Machine-learning estimates, not calculations

ML-HSE06 run on Hf0.5Zr0.5O2 in hafnia's polar orthorhombic form, with Hf and Zr in alternate (001) planes, one Y atom in place of a host Hf atom next to Zn substituting for Hf (remark: shallow levels aren't counted) finished: ε(+1/0) − E_V = 0.65 eV
estimated HSE06 run on HfO2 (Pca21), As on O's site next to Si on Hf's site (remark: shallow levels aren't counted) finished: transition level above valence band (+7/+5) = 0.89 eV
ML-predicted HSE06 run on zinc-blende CdTe, Ga_Cd-Zr_Cd complex (remark: shallow levels aren't counted) finished: transition level above valence band (+3/+1) = 1.16 eV
ML-estimated HSE06 run on bixbyite In2O3 (Ia-3), selenium replacing an oxygen atom next to a Si_In substitution (remark: shallow levels aren't counted) finished: thermodynamic charge transition level (+3/+1) from the valence band = 1.22 eV
surrogate HSE06 run on wurtzite GaN (P63mc), interstitial Mn atom and one Hf atom in place of a host Ga atom on neighbouring sites (remark: shallow levels aren't counted) finished: thermodynamic +4/+3 level above the valence band = 0.07 eV
estimated HSE06 run on rhombohedral LaAlO3 (R-3c), Ag_La-B_Al complex (remark: shallow levels aren't counted) finished: ε(+1/0) − E_V = 0.66 eV
ML-predicted HSE06 run on rutile GeO2, complex of the Cu_i defect and one Ca atom in place of a host Ge atom at nearest-neighbour separation (remark: shallow levels aren't counted) finished: energy of the +1/0 transition above the valence band top = 1.02 eV
ML-HSE06 run on c-BN, Mg_B substitutional defect as a nearest neighbour of Hf substituting for B (remark: shallow levels aren't counted) finished: position of the -1/-2 level above the VBM = 5.68 eV
surrogate HSE06 run on zinc-blende GaAs, substitutional Ba on the Ga site and P substituting for As side by side (remark: shallow levels aren't counted) finished: location of ε(0/-1) above the valence band edge = 0.41 eV
ML-HSE06 run on zircon, ZrSiO4, interstitial F and F at an interstitial site on neighbouring sites (remark: shallow levels aren't counted) finished: transition level above valence band (0/-2) = 2.41 eV
surrogate HSE06 run on diamond cubic Si, B_Si-Be_Si pair (remark: shallow levels aren't counted) finished: -2/-3 thermodynamic level (from VBM) = 0.74 eV
surrogate HSE06 hybrid DFT run on monoclinic zirconium(IV) oxide (No. 14), Zr vacancy neighboring vanadium at an interstitial site (remark: shallow levels aren't counted) finished: transition level ε(+3/+2) measured from the VBM = 0.67 eV
ML-HSE06 run on hexagonal La2O3, complex of a Ti_La substitution and a Zr atom occupying a La site (remark: shallow levels aren't counted) finished: energy of the +2/+1 transition above the valence band top = 3.89 eV
surrogate HSE06 run on β-Si3N4, Fe_Si substitutional defect in the first coordination shell of one Fe atom in an interstitial position (remark: shallow levels aren't counted) finished: transition level above valence band (0/-1) = 3.12 eV
ML-predicted HSE06 run on sapphire (Al2O3), Ca in place of one Al atom paired with In at an Al site (remark: shallow levels aren't counted) finished: ε(+2/+1) above the valence band maximum = 0.21 eV
ML-predicted HSE06 run on 2H-MoS2, Sn atom occupying a Mo site beside O replacing a S atom (remark: shallow levels aren't counted) finished: ε(0/-1) − E_V = 0.2 eV
estimated HSE06 run on crystalline InGaZnO4, with Ga and Zn ordered in rows, complex of Li substituting for In and a Si_Zn substitution (remark: shallow levels aren't counted) finished: ε(+2/+1) − E_V = 0.17 eV
estimated HSE06 run on α-quartz SiO2 (P3221), Ag_Si-C_O complex (remark: shallow levels aren't counted) finished: transition level above valence band (-2/-3) = 6.18 eV
ML-HSE06 run on monoclinic Ga2O3, Re atom occupying a Ga site paired with Sc replacing a Ga atom (remark: shallow levels aren't counted) finished: (+3/+2) level measured from the valence band maximum = 1.45 eV
surrogate HSE06 run on anatase (TiO2), first-neighbour pair formed by an extra Fe atom between lattice sites and P occupying one Ti site (remark: shallow levels aren't counted) finished: transition level for +4/+3 relative to the VBM = 1.54 eV
surrogate HSE06 run on hafnon, HfSiO4, Cl on O's site next to Mo on Si's site (remark: shallow levels aren't counted) finished: +3/+2 charge-state transition energy above the VBM = 2.61 eV
surrogate HSE06 run on CaF2 (Fm-3m), F_Ca-P_Ca pair (remark: shallow levels aren't counted) finished: +1/0 ionization level above the VBM = 3.91 eV
ML-HSE06 run on C-type Sc2O3, vacancy of O next to interstitial Cu (remark: shallow levels aren't counted) finished: 0/-1 level relative to the VBM = 5.23 eV
estimated HSE06 run on zinc-blende SiGe, single S atom replacing Ge next to Sb on the Si sublattice, an ordered alloy (remark: shallow levels aren't counted) finished: transition level above valence band (+1/0) = 1.04 eV
ML-predicted HSE06 run on rutile SnO2, La atom occupying a Sn site paired with Si at an O site (remark: shallow levels aren't counted) finished: ε(+3/+1) − E_V = 2.05 eV
ML-estimated HSE06 run on 4H-SiC (P63mc), nearest-neighbor pair of a Si_i interstitial and a Zn_C substitution (remark: shallow levels aren't counted) finished: energy of the +2/+1 transition above the valence band top = 0.96 eV
ML-HSE06 run on wurtzite AlN, extra, interstitial nickel atom beside a vacancy on the nitrogen site (remark: shallow levels aren't counted) finished: (+3/+2) level measured from the valence band maximum = 0.53 eV
ML-predicted HSE06 run on sinoite (Si2N2O), complex of C substituting for N and a Zn_Si substitution (remark: shallow levels aren't counted) finished: transition level above valence band (+2/+1) = 0.74 eV